Machine-learning estimates, not calculations

ML-predicted r2SCAN+rVV10 gives hexagonal LaGa₂(0001) with a cubic ZrIr₃(111) overlayer a separation work of 3.68 J/m2.

ML-predicted r2SCAN+rVV10 gives cubic PtAl(100) with a tetragonal FePt(101) overlayer a separation work of 2.82 J/m2.

ML-predicted r2SCAN+rVV10 gives trigonal SrSb₂O₆(112̄0) with a monoclinic Nb₂Se(100) overlayer (remark: this method failed a lab check: work of separation) a separation work of 2.43 J/m2.

ML-predicted r2SCAN+rVV10 gives P4/mmm TaRu(101) on R-3m CdCN2(01-12) (remark: this method failed a lab check: work of separation) a separation work of 2.21 J/m2.